# Approximate values from a learned model for possibly hypothetical materials

cubic Mo₃Si(111) with a tetragonal CuAu(110) overlayer | ML-r2SCAN+rVV10 (remark: this method failed a lab check) | interfacial work of separation 3.77 J/m2
Rb2S [Pnma] | ML-r2SCAN+rVV10 | modulus of rigidity (G) 7.9 GPa
Y₂₀Mo₂La [No. 227], neutral vacant lanthanum site (Va_La), μ_La at the La-rich limit | ML-DFT-r2SCAN | formation enthalpy 1.86 eV
InₓGa₁₋ₓAs (x = 0.3125)/AlₓGa₁₋ₓP (x = 0.25) heterojunction, pseudomorphic on InP(001) | ML-HSE06 + spin-orbit coupling (remark: this method failed a lab check) | conduction-band edge of Al₀.₂₅Ga₀.₇₅P above that of In₀.₃₁₂₅Ga₀.₆₈₇₅As 0.35 eV
Zn₆Zr₂HfSi₁₆O₄₄ [No. 121], neutral vacant oxygen site (Va_O), μ_O at the O-rich limit | ML-DFT-HSE06 | formation enthalpy 4.98 eV
N₉H₂₁S [No. 2] | ML-r2SCAN+rVV10 | conduction-band effective mass 0.59 m_e
amorphous In₂O₃-doped SiO₂ (18.3 mol% In₂O₃) | ML-DFT-r2SCAN (remark: a learned potential made the glass) | ε_s 6.67
SnNi₃O₅ [No. 162] | ML-DFT-HSE06 | high-frequency relative permittivity 4.39